None of the values below was calculated or measured; each is a machine-learned estimate of what the named method would yield. Some random noise has been added.

Applied to an extra sulfur atom between lattice sites sitting between the TaNi2 film and the Si(111) surface (remark: an idealized interface), ML-estimated DFT (r2SCAN) gives the bulk-to-interface transfer energy (dopant energy at the best interface site minus that in the semiconductor) as -1.37 eV.
Method: ML-estimated hybrid DFT (HSE06); property: binding energy (positive if they attract) (between neutral defects); structure: interstitial Co next to interstitial Mo in cubic Y2O3 (Ia-3); value: 1.5 eV.
System: an extra vanadium atom between lattice sites located at the Si(111)/TiAl boundary (remark: an idealized interface); functional: ML-estimated DFT (r2SCAN); solute segregation energy (energy with the dopant at its preferred interface site less that with it in the semiconductor): about -2.3 eV.
The ML-estimated DFT (r2SCAN) functional places the separation energy per unit area (after relaxation, impurity kept on the side that minimizes the energy) for Ni(001) bonded to TiO2-terminated BaTiO3(001) (cubic perovskite structure) with carbon at an areal density of 5.0 nm^-2 in between (remark: not checked against measurements) at 0.88 J/m^2.
ML-estimated DFT (r2SCAN) predicts the relaxed separation work for Cu(111) on TaN-terminated TaN(11-21) (ε-TaN structure) with 4.3e14 phosphorus atoms per square centimetre trapped beneath the film (remark: not checked against measurements) to be about 2.0 J/m^2.
This section concerns the zinc–palladium complex (Zn_i–Pd_i) in zinc-blende SiGe (F-43m, an ordered alloy), whose E_bind for neutral defects (isolated defects minus complex) in ML-estimated hybrid DFT (HSE06) is about 0.3 eV.
The ML-estimated DFT (r2SCAN) value of the segregation energy (energy change on moving the dopant from inside the semiconductor to its most stable interface site) for the PtIn2/Si(111) interface with hydrogen at an interstitial site (remark: an idealized interface) is -0.98 eV.
ML-estimated hybrid DFT (HSE06) puts the binding energy (positive if they attract) (between neutral defects) for the Ti–Ni complex (Ti_Ge–Ni_i) in diamond-cubic Ge at 1.86 eV.
Using ML-estimated hybrid DFT (HSE06), we find that the complex binding energy for neutral pair from neutral constituents (energy released on pairing) for a Ca substitutional on Si complexed with interstitial Ta in zincblende Si₀.₅Ge₀.₅ (chemically ordered alloy) is 2.2 eV.
The predicted binding energy (separated minus paired, all defects neutral) for gallium occupying one W site immediately neighbouring arsenic substituting for Se in WSe2 monolayer, using ML-estimated hybrid DFT (HSE06), is about 0.8 eV.
Method: ML-estimated DFT (r2SCAN); property: minimum segregation energy (interface minus semiconductor interior, at the most favourable site); structure: an interface between YSi (CrB type) and SiGe(001) containing substitutional selenium on the Si site (remark: an idealized interface); value: -3.7 eV.
Entry for a film of Al3Sc(111) on Ta2C(01-11) (anti-CdI2 structure) with fluorine at a dose of 6.3e14 cm^-2 at the interface (remark: this method has passed no lab check, and failed one on pairs that react): ML-estimated r2SCAN+rVV10 work of separation (relaxed separated slabs minus the joined interface, per unit area, with the impurity on its preferred side) = 1.22 J/m^2.
Note that the ML-estimated hybrid DFT (HSE06) complex binding energy (positive means attraction) for neutral defects for a Na_i-Cr_i pair in h-BN is 1.6 eV.
